These calculated values have been blurred a little, so none is exact

[approximate HSE06] 4H-SiC, 1NN complex of C on the Si sublattice with one N atom in an interstitial position (remark: the host may rearrange around C_Si–N_i(+3); C_Si–N_i(+2) can rearrange into a lower defect; the host may rearrange around C_Si–N_i(+2); C_Si–N_i can rearrange into a lower defect): transition level above valence band (+3/+2) = -0.26 eV
[approximate HSE06] monoclinic HfO2, N on O's site next to interstitial F (remark: N_O–F_i(+2) can rearrange into a lower defect; the host may rearrange around N_O–F_i(+2); N_O–F_i(0) can rearrange into a lower defect; N_O–F_i can rearrange into a lower defect): ε(+2/0) referenced to the valence band edge = 2 eV